# Values estimated by a neural network for possibly hypothetical materials

ML-r2SCAN+rVV10 with HSE06 band edges run on film of hexagonal Li3P(10-11) on tetragonal BaTiO3(100), coincidence cell 2 finished: valence offset (film less substrate) = 2.79 eV
ML-r2SCAN+rVV10 with HSE06 band edges run on film of cubic SrTe(100) on tetragonal LaOF(100) finished: valence offset (film less substrate) = 2.84 eV
ML-r2SCAN+rVV10 with HSE06 band edges run on film of trigonal ThCu2P2(0001) on cubic CaF2(111) finished: valence offset (film less substrate) = 5.48 eV
ML-r2SCAN+rVV10 with HSE06 band edges run on film of rhombohedral RbPrSe2(0001) on hexagonal MoSe2(0001) (remark: 4f levels left out) finished: valence offset (film less substrate) = 1.04 eV
ML-r2SCAN+rVV10 with HSE06 band edges run on film of orthorhombic PtO2(010) on cubic PbSe(110) finished: valence offset (film less substrate) = -1.08 eV
ML-r2SCAN+rVV10 with HSE06 band edges run on film of trigonal BaZnO2(10-10) on monoclinic AlGa3N4(010) [wurtzite (11-20)] finished: valence offset (film less substrate) = -0.56 eV
ML-r2SCAN+rVV10 with HSE06 band edges run on Fm-3m Ar(100) on Pmn21 Cu3AsS4(010) finished: valence offset (film less substrate) = -5.38 eV
ML-r2SCAN+rVV10 with HSE06 band edges run on film of rhombohedral Ba2BiSbO6(11-20) on cubic CdS(110) finished: valence offset (film less substrate) = 0.13 eV
ML-r2SCAN+rVV10 with HSE06 band edges run on Pnma TcP3(100) on P21 HfZrO4(001) [ferroelectric hafnia (100)] finished: valence offset (film less substrate) = 3.42 eV
ML-r2SCAN+rVV10 with HSE06 band edges run on film of cubic PbSe(110) on cubic Ge(111) finished: valence offset (film less substrate) = -0.53 eV
ML-r2SCAN+rVV10 with HSE06 band edges run on R-3m BaSiF6(10-10) on Fm-3m Mg2Sn(110) finished: valence offset (film less substrate) = -7.25 eV
ML-r2SCAN+rVV10 with HSE06 band edges run on P-3m1 ZrSe2(0001) on P-3m1 BaMg2P2(10-11) finished: valence offset (film less substrate) = -0.46 eV
ML-r2SCAN+rVV10 with HSE06 band edges run on film of orthorhombic SrN6(113) on monoclinic GdTaO4(010), coincidence cell 2 (remark: 4f levels left out) finished: valence offset (film less substrate) = 1.17 eV
ML-r2SCAN+rVV10 with HSE06 band edges run on film of orthorhombic YF3(101) on rhombohedral Ba3V2O8(0001) finished: valence offset (film less substrate) = -3.96 eV
ML-r2SCAN+rVV10 with HSE06 band edges run on film of cubic Co3O4(111) on LuAl3N4(010) [Cm] [wurtzite (11-20)] finished: valence offset (film less substrate) = -0.31 eV
ML-r2SCAN+rVV10 with HSE06 band edges run on film of orthorhombic BaSi2O5(100) on rhombohedral Ba3W2O9(11-23), coincidence cell 2 finished: valence offset (film less substrate) = -0.19 eV